Estimates for ideal, clean interfaces

We ran ML-estimated r2SCAN+rVV10 on P-3m1 NiTe2(0001) on Pnnm CuSe2(010) and found that its work of separation per unit area is 0.4 J/m2.
When MoO2 (100) (P42/mnm)/IrF3 (10-14) (R-3c) is calculated with ML-estimated r2SCAN+rVV10 (remark: this method failed a lab check: work of separation), the work of separation per unit area is 2.1 J/m2.
When Hf3Si2 (100) (P4/mbm)/MoTe2 (0001) (P63/mmc) is calculated with ML-estimated r2SCAN+rVV10 (remark: this method failed a lab check: work of separation), the work of separation per unit area is 1.1 J/m2.
When Ni3N (0001) (P6322)/Pt3Te4 (0001) (R-3m) is calculated with ML-estimated r2SCAN+rVV10, the work of separation per unit area is 2.1 J/m2.
We ran ML-estimated r2SCAN+rVV10 on GaP (110) (F-43m)/Y2O3 (110) (Ia-3) and found that its work of separation per unit area is 1.5 J/m2.
We ran ML-estimated r2SCAN+rVV10 on PdGe (011) (Pnma)/CaGe2O5 (10-1) (P-1) (remark: this method failed a lab check: work of separation) and found that its work of separation per unit area is 1.2 J/m2.
We ran ML-estimated r2SCAN+rVV10 on a Ce (111) coating on β-YF3-structured YF3 (001) (remark: this method failed a lab check: a work of adhesion's change between two substrates) and found that its interface separation energy is 1.2 J/m2.
We ran ML-estimated r2SCAN+rVV10 on an Ir (111) coating on B-terminated aluminium diboride-structured ZrB2 (0001) (remark: this method has passed no lab check, and failed one on pairs that react) and found that its interface separation energy is 5 J/m2.
When In (110) (I4/mmm)/GdTaO4 (001) (P2/c) is calculated with ML-estimated r2SCAN+rVV10 (remark: this method failed a lab check: work of separation), the work of separation per unit area is 0.5 J/m2.
We ran ML-estimated r2SCAN+rVV10 on TaS2 (0001) (P63/mmc)/CuCrO2 (11-20) (R-3m) (remark: this method failed a lab check: work of separation) and found that its work of separation per unit area is 0.9 J/m2.
When P-6m2 WC(10-11) on Pnma FeB(110) is calculated with ML-estimated r2SCAN+rVV10, the work of separation per unit area is 4.2 J/m2.
We ran ML-estimated r2SCAN+rVV10 on P63/mmc Re(0001) on P63mc MgTe(10-10) (remark: this method failed a lab check: work of separation) and found that its work of separation per unit area is 1.3 J/m2.
When W (110) (Im-3m)/RbHoS2 (11-20) (R-3m) is calculated with ML-estimated r2SCAN+rVV10 (remark: this method failed a lab check: work of separation), the work of separation per unit area is 1.5 J/m2.
When TaB2 (0001) (P6/mmm)/Sc5Ge3 (0001) (P63/mcm) is calculated with ML-estimated r2SCAN+rVV10, the work of separation per unit area is 3.8 J/m2.
When Fm-3m NbC(100) on Fm-3m ZrO2(111) is calculated with ML-estimated r2SCAN+rVV10 (remark: this method failed a lab check: work of separation), the work of separation per unit area is 1.2 J/m2.
We ran ML-estimated r2SCAN+rVV10 on NbN (10-10) (P-6m2)/TiIr3 (110) (Pm-3m) and found that its work of separation per unit area is 3.1 J/m2.
We ran ML-estimated r2SCAN+rVV10 on Li(110) on LaPO4(001) (monazite structure) (remark: this method failed a lab check: a work of adhesion's change between two substrates) and found that its interface separation energy is 1.1 J/m2.
We ran ML-estimated r2SCAN+rVV10 on Pnma HfSi(110) on P63/mmc V2AlC(0001) and found that its work of separation per unit area is 3.9 J/m2.
We ran ML-estimated r2SCAN+rVV10 on KMgF3 (100) (Pm-3m)/Cu2CdGeSe4 (001) (I-42m) and found that its work of separation per unit area is 0.4 J/m2.
We ran ML-estimated r2SCAN+rVV10 on CaMgC2O6 (10-14) (R-3)/Na3Sb (0001) (P63/mmc) and found that its work of separation per unit area is 0.5 J/m2.
When Al (110) (Fm-3m)/YbSi2 (11-20) (P6/mmm) is calculated with ML-estimated r2SCAN+rVV10, the work of separation per unit area is 1.3 J/m2.
We ran ML-estimated r2SCAN+rVV10 on Al (100) (Fm-3m)/TlAgTe (100) (Pnma) (remark: this method failed a lab check: work of separation) and found that its work of separation per unit area is 0.9 J/m2.
When Nb5Se4 (100) (I4/m)/TaB (010) (Cmcm) is calculated with ML-estimated r2SCAN+rVV10, the work of separation per unit area is 2.2 J/m2.
We ran ML-estimated r2SCAN+rVV10 on Sc5Ge3 (0001) (P63/mcm)/AcCl3 (10-10) (P63/m) (remark: this method failed a lab check: work of separation) and found that its work of separation per unit area is 0.8 J/m2.